{"formula": "ordered GeTe0.8Se0.2", "sg": "I4/mmm, #139", "xc": "ML-HSE06", "estimated band gap [eV]": 0.2}